A fitted model's guesses (not calculations)

ML-r²SCAN+rVV10 gives the (001) monoclinic Bi4P3 surface (C2/m) a work function of 4.08 eV.